# Predictions of a model fitted to DFT for real and hypothetical materials

[ML-r2SCAN+U] K3LuV2O8 (P21/m), neutral O vacancy (Vac(O)), O-rich growth conditions: formation energy = 5.23 eV
[ML-r²SCAN] Sc2Cu3Sb9(210) slab (P1): work function = 4.51 eV
[ML-r2SCAN+rVV10] CuAu(101) deposited on TiN(100) (remark: this method failed a lab check): work of separation = 1.64 J/m²
[an ML model of a dielectric-dependent hybrid+SOC] β-Al1.25Ga0.75O3/β-In0.5Ga1.5O3 on β-Ga2O3(010) (remark: this method failed a lab check): electron barrier from the first layer into the second = -1.78 eV
[ML-r2SCAN+rVV10 with HSE06 band edges] AlF3(01-12) on a Gd2Ti2O7(100) substrate (remark: 4f levels left out): valence offset (film less substrate) = -3.17 eV
[ML-r2SCAN+U and HSE06] Ca3Cr2Mo3F26 (C2/m): electronic permittivity = 2.16
[ML-r2SCAN+rVV10] Ti-terminated Ti2SC(0001) with a CuPd(110) overlayer (remark: this method failed a lab check): work of separation = 4.65 J/m²
[ML-r²SCAN] Zr2Mo6N3 (Pmma), (100) surface: surface energy = 2.22 J/m2
[ML-r2SCAN with hybrid band edges] film of a-Be2In2O5 on 4H-SiC (remark: a learned potential made the glass; this method failed a lab check): electron barrier = -1.43 eV
[ML-r²SCAN] SrLaPd4 (P63/m): phonon-limited resistivity at 300 K = 28.6 μΩ cm
[ML-r²SCAN] CaPdMg4 (F-43m): predicted band gap = 0.00 eV
[ML-HSE06] Fr5Tl10At3F12 (C2/c): predicted band gap = 3.02 eV